Estimates, from a fitted model

# ML-estimated lattice parameter [Å]; ML-estimated volume per atom [Å³]
Zr0.9Ta0.1 (P6/mmm) 7.7 22.6
La<sub>0.95</sub>Nd<sub>0.05</sub>ZnGe (lanthanum neodymium zinc germanide) (P6<sub>3</sub>/mmc) 4.37 23.3
HoCoSb (holmium cobalt antimonide) (F-43m) 6.5 20.2
Ag<sub>2</sub>BaO<sub>12</sub>P<sub>4</sub> (P4/nbm) 8.4 14.00
Ce<sub>2.55</sub>Tm<sub>0.45</sub>InO (cerium thulium indium oxide) (Pm-3m) 4.89 24.4
Cd<sub>0.93</sub>Ni<sub>0.07</sub>S (cadmium nickel sulfide) (P6<sub>3</sub>mc) 4.27 24.1
SrZnSi (P63/mmc) 4.28 24.2
O<sub>4</sub>SiSn<sub>2</sub> (P4<sub>2</sub>/mbc) 9.8 15.93